Surrogate-model predictions

1. Hf0.5Zr0.5O2 in hafnia's polar orthorhombic form, with Hf and Zr in alternate (001) planes, Sc_Hf-W_Hf complex: ML-HSE06 complex binding energy, Sc_Hf(-1) + W_Hf(-3) → Sc_Hf–W_Hf(-4) -0.29 eV
2. beta-Si3N4 (space group P63/m), Ta-on-Si substitution directly beside the C-on-Si substitution: ML-HSE06 binding energy (positive if they attract) (C_Si(-2) + Ta_Si(-1) → C_Si–Ta_Si(-3)) 1.97 eV
3. wurtzite ZnO, Li substituting for Zn immediately neighbouring O occupying one Zn site: ML-predicted HSE06 (remark: shallow levels aren't counted) E(0/-1) − E_VBM 1.75 eV
4. 4H-SiC, Sn-on-C substitution next to one Mo atom in place of a host Si atom: estimated HSE06 charge-conserving binding energy for Mo_Si(+1) + Sn_C(0) → Mo_Si–Sn_C(+1) 0.77 eV
5. Ge (space group Fd-3m), hafnium migration by the interstitial mechanism, diamond-cubic, charge +1: surrogate r2SCAN kinetic barrier to long-range diffusion 1.81 eV
6. β-Ga2O3 (space group C2/m), single Mo atom replacing Ga paired with one Al atom in place of a host Ga atom at nearest-neighbour distance: estimated HSE06 (remark: shallow levels aren't counted) location of ε(+1/0) above the valence band edge 3.13 eV
7. monoclinic HfO2, Ba atom occupying a Hf site paired with an extra, interstitial Na atom: ML-estimated HSE06 complex binding energy for total charge -1 0.72 eV
8. 2H-WSe2 (space group P63/mmc), Fe occupying one W site directly beside Na substituting for W: ML-HSE06 (remark: shallow levels aren't counted) thermodynamic charge transition level (+1/0) from the valence band 0.05 eV